Estimated by a model fitted to DFT

{"compound": "β-Ga2O3", "space_group": "C2/m", "system": "N atom occupying an O site next to an O atom at an interstitial site", "method": "ML-HSE06", "reaction energy gain for N_O(-1) + O_i(-2) → N_O–O_i(-3) [eV]": -0.59}
{"compound": "zinc-blende SiGe", "space_group": "F-43m", "system": "first-neighbour pair formed by a single I atom replacing Si and substitutional Ga on the Si site, an ordered alloy", "method": "ML-predicted HSE06", "binding energy (positive if they attract) (Ga_Si(-1) + I_Si(+3) → Ga_Si–I_Si(+2)) [eV]": 0.76}